Surrogate-model predictions

Compound & Symmetry & Case & Theory & Remark & Result \\
\hline
α-quartz SiO2 & P3221 & extra Be atom between lattice sites directly beside an extra O atom between lattice sites & ML-HSE06 & shallow levels aren't counted & transition level above valence band (0/-1) 6.54 eV \\
monoclinic ZrO2 & - & phosphorus at a zirconium site paired with an extra, interstitial fluorine atom & surrogate HSE06 & shallow levels aren't counted & thermodynamic +1/0 level above the valence band 1.04 eV \\
2H-WS2 & P63/mmc & As_W-B_W pair & ML-estimated HSE06 & shallow levels aren't counted & 0/-1 thermodynamic level (from VBM) 0.31 eV \\
wurtzite BeO & - & nearest-neighbour pair of the Zn_Be substitutional defect and a single La atom replacing Be & surrogate HSE06 & shallow levels aren't counted & transition level above valence band (+2/+1) 0.86 eV \\
bixbyite Y2O3 & - & V_O defect directly beside the Cl_O substitutional defect & ML-estimated HSE06 & shallow levels aren't counted & +2/+1 thermodynamic level (from VBM) 3.97 eV \\
fluorite CaF2 & - & O on the F site paired with interstitial C & ML-predicted HSE06 & shallow levels aren't counted & E(0/-1) − E_VBM 5.79 eV \\
β-Si3N4 & P63/m & first-neighbour pair formed by the Na_Si substitutional defect and one Na atom in place of a host Si atom & surrogate HSE06 & shallow levels aren't counted & -1/-2 level, VBM-referenced 1.58 eV \\
rutile GeO2 & P42/mnm & Sc-on-Ge substitution with an interstitial Cu atom as its nearest neighbour & ML-predicted HSE06 & shallow levels aren't counted & (+2/+1) level measured from the valence band maximum 0.45 eV \\
wurtzite GaN & - & interstitial O atom paired with the K-on-Ga substitution at nearest-neighbour distance & ML-predicted HSE06 & shallow levels aren't counted & transition level above valence band (0/-1) 1.23 eV \\
Hf0.5Zr0.5O2 in hafnia's polar orthorhombic form, with Hf and Zr in alternate (001) planes & - & nearest-neighbor pair of an extra, interstitial Be atom and P on the Zr site & surrogate HSE06 & shallow levels aren't counted & transition level above valence band (+1/-1) 4.34 eV \\
diamond & - & N_C-Fe_i complex & ML-HSE06 & shallow levels aren't counted & ε(+1/0) referenced to the valence band edge 3.21 eV \\
orthorhombic Si2N2O & - & Mg_Si-N_i pair & estimated HSE06 & shallow levels aren't counted & transition level for +2/+1 relative to the VBM 0.3 eV \\
alpha-SnO & P4/nmm & nearest-neighbor pair of an extra, interstitial chlorine atom and silicon substituting for tin & ML-predicted HSE06 & shallow levels aren't counted & location of ε(+1/-1) above the valence band edge 0.57 eV \\
bixbyite In2O3 & - & Hf_In-V_O pair & ML-predicted HSE06 & shallow levels aren't counted & transition level for +3/+1 relative to the VBM 2.38 eV \\
wurtzite ZnO & - & Al on the Zn sublattice paired with Ti occupying one Zn site at nearest-neighbour distance & ML-predicted HSE06 & shallow levels aren't counted & +3/+2 charge-state transition energy above the VBM 1.89 eV \\
polar orthorhombic HfO2 & - & W on the Hf sublattice with substitutional Si on the Hf site as its nearest neighbour & estimated HSE06 & shallow levels aren't counted & +3/+2 charge-state transition energy above the VBM 0.58 eV \\
4H-SiC & - & B_Si-Sc_C pair & ML-predicted HSE06 & shallow levels aren't counted & +1/0 charge-state transition energy above the VBM 1.1 eV \\
hafnon (HfSiO4) & - & first-neighbour pair formed by La at a site normally held by Hf and Mo substituting for Si & ML-HSE06 & shallow levels aren't counted & position of the -1/-2 level above the VBM 5.95 eV \\
diamond-cubic Ge & Fd-3m & Sb on the Ge sublattice next to a single N interstitial & ML-estimated HSE06 & shallow levels aren't counted & +1/0 ionization level above the VBM 0.19 eV \\
bulk 2H-MoS2 & - & Sc at a Mo site paired with Te in place of one S atom & ML-estimated HSE06 & shallow levels aren't counted & thermodynamic charge transition level (0/-1) from the valence band 0.24 eV \\
rutile TiO2 & - & In_Ti-Mn_i complex & ML-predicted HSE06 & shallow levels aren't counted & thermodynamic charge transition level (0/-1) from the valence band 2.85 eV \\
fluorite CeO2 & - & Mn on Ce's site next to Nb on Ce's site & surrogate HSE06 & shallow levels aren't counted & -2/-3 ionization level above the VBM 3.47 eV \\
rhombohedral LaAlO3 & - & Zn_La substitution beside Sr replacing a La atom & ML-predicted HSE06 & shallow levels aren't counted & (+1/0) level measured from the valence band maximum 0.35 eV \\
B1 MgO & - & first-neighbour pair formed by substitutional Na on the Mg site and Se on the O sublattice & surrogate HSE06 & shallow levels aren't counted & +1/0 thermodynamic level (from VBM) 1.29 eV \\
theta-Al2O3 & - & As_O-Zr_Al pair & ML-HSE06 & shallow levels aren't counted & E(0/-1) − E_VBM 5.88 eV \\
hexagonal La2O3 & - & nearest-neighbor pair of interstitial Cu and an extra, interstitial C atom & ML-predicted HSE06 & shallow levels aren't counted & ε(-1/-3) above the valence band maximum 4.81 eV \\
β-Ga2O3 & - & Ga_i-Ga_i pair & surrogate HSE06 & shallow levels aren't counted & energy of the +2/0 transition above the valence band top 4.02 eV \\
zinc-blende AlAs & - & In on Al's site next to interstitial C & surrogate HSE06 & shallow levels aren't counted & transition level above valence band (+1/0) 0.44 eV \\
zinc-blende ZnS & - & Mg atom occupying a Zn site paired with Mn on the Zn site & ML-predicted HSE06 & shallow levels aren't counted & energy of the 0/-1 transition above the valence band top 2.7 eV \\
crystalline InGaZnO4, with Ga and Zn ordered in rows & - & nearest-neighbor pair of Re on the Zn site and Hf substituting for Zn & ML-predicted HSE06 & shallow levels aren't counted & thermodynamic charge transition level (+3/+2) from the valence band 2.81 eV \\
CuAu-I ordered InGaAs2 & - & nearest-neighbour pair of Sc at a site normally held by In and Li occupying one In site, an ordered alloy & ML-predicted HSE06 & shallow levels aren't counted & ε(-1/-2) above the valence band maximum 0.22 eV \\
bulk hexagonal BN & - & Zr on B's site next to interstitial K & ML-HSE06 & shallow levels aren't counted & +2/+1 charge-state transition energy above the VBM 2.49 eV \\